A fitted model's guesses for materials that may not exist.

[ML-r2SCAN+U+rVV10 and HSE06] AuHfF6 in P-1: low-frequency dielectric constant = 7.0
[ML-r2SCAN+rVV10 and HSE06] ZnSb2O4 in P4_2/mbc: low-frequency dielectric constant = 10.5
[ML-PBE0] PbSnO4 in Pmc2_1: low-frequency dielectric constant = 13.1
[ML-r²SCAN] Na2LiPO4 in Cmc21: low-frequency dielectric constant = 5.98
[ML-HSE] NaNbOBr4 in C2: low-frequency dielectric constant = 9.3
[ML-r²SCAN] K3NaHf6Cu2O16 in C2/c: low-frequency dielectric constant = 16.2
[ML-HSE] Rb3Li3Lu4O9 in P2_1/m: low-frequency dielectric constant = 13.3
[ML-r²SCAN] Bi2Sc4O9 in P2_12_12: low-frequency dielectric constant = 21.8
[ML-r2SCAN and r2SCAN+rVV10] SrBrCl in C2/m: low-frequency dielectric constant = 5.67
[ML-r2SCAN+U+rVV10, with HSE06's ε∞] RbAcCr2O8 in P-3m1: low-frequency dielectric constant = 7.6
[ML-PBEsol+U] Na3SiIrF11 in Imm2: low-frequency dielectric constant = 5.48
[ML-r2SCAN+U and HSE06] CaMo2O6 in Pmn2_1: low-frequency dielectric constant = 32.8
[ML-r²SCAN] Cu2CdGeSnSe3 in Cm: low-frequency dielectric constant = 17.9
[ML-r2SCAN and HSE06] K2PaF6 in P4_2/mnm: low-frequency dielectric constant = 6.28
[ML-r2SCAN and r2SCAN+rVV10] InSnTe3 in P-31m: low-frequency dielectric constant = 18.0
[ML-r²SCAN] ZnSiO3 in Pm-3m: low-frequency dielectric constant = 38.5
[ML-r2SCANh] TiGeWO6 in P1: low-frequency dielectric constant = 37.2
[ML-r²SCAN] SrNdAlGeO6 in I-4: low-frequency dielectric constant = 19.1
[ML-r2SCAN and r2SCAN+rVV10] Lu2SeS2 in R-3m: low-frequency dielectric constant = 13.1
[ML-r2SCAN+U and HSE06] NiSe2O5 in Pbcn: low-frequency dielectric constant = 8.2
[ML-r²SCAN] Nd6UO12 in P21: low-frequency dielectric constant = 16.2
[ML-r2SCAN+U and HSE06] Sr5As2OSe in Cmc2_1: low-frequency dielectric constant = 17.7
[ML-r²SCAN] K2SrH4 in I4/mmm: low-frequency dielectric constant = 8.5
[ML-r²SCAN] CaPO3 in P21/c: low-frequency dielectric constant = 7.1